Estimates, from a fitted model

For each compound: ML-estimated electrical resistivity [μΩ·cm]; ML-estimated formation enthalpy [eV/atom]
NaAl0.98Ga0.02Si: 1900 -0.19
SbSe: 140 -0.23
Ni2HPd2C: 44 -0.04
cobalt rhodium arsenide (CoRh₂As₂): 100 -0.43
Pr(Sb3Rh)4: 250 -0.46
TmCu₂B₂C: 52 -0.37
cobalt nickel iridium silicide (CoNiIrSi): 79 -0.42
Sm₃₃Fe₁₃B₁₈C₃₄: 150 -0.50
NiTe₄Ga: 80 -0.29
NdAlAg₃Ge₂Au: 48 -0.36
nickel ruthenium arsenide (Ni₀.₀₃Ru₀.₉₇As) (Pnma): 572 -0.32
IrFe6Ge6: 180 -0.16
BaAl₉Ir₂ intermetallic: 26 -0.57
niobium platinum carbide (Nb₂PtC): 60 -0.65
RhMn₂ intermetallic: 40 -0.27
niobium sulfide (Nb₂S₃) (P2₁/m): 250 -1.26
strontium calcium ruthenium oxide (Sr₀.₄₄Ca₀.₅₆RuO₃): 210 -2.07
LaCr2Ge2: 140 -0.51
Pd₄Pt intermetallic: 13 -0.02
HfZrVNbC₄: 110 -0.83
neodymium aluminum carbide (Nd₃AlC): 150 -0.38
tantalum carbide (Ta₃C) (Pm3̄n): 57 -0.46
PrOs4Sn12: 120 -0.17
VSn intermetallic: 140 -0.17
Sn₂S₂Pt₃: 80 -0.50
Al3Mn1.2Cr0.8B2N2.92: 130 -0.96
OBi (Fm3̄m): 26 -0.98
GdCo₂B₂C: 54 -0.48
palladium germanide (Pd₃Ge₄): 34 -0.40
Yb₀.₉₅Dy₀.₀₅Al₃ intermetallic: 24 -0.34
Ta₇Ru₃Pt₈ intermetallic: 78 -0.64
ZrIn intermetallic: 33 -0.44